ML-DFT-r2SCAN predicts that ScRh4Sn2 (R-3m) has an interband imaginary permittivity ε″ at 2 eV of 17.9.